Learned estimates of DFT results for materials that may not exist.

Formula; Symmetry; System; Method; Remark; Acceptor level (0/1-) above E_v [eV]
BaSi2O5 (barium disilicate); C2/c; Hf substituting for Ba (Hf_Ba); ML-hybrid DFT (HSE06); further charges may be stable; 6.39
Fr2UO2(As2O7); Pmmn; Fr vacancy; ML-hybrid DFT (HSE06); further charges may be stable; 0.83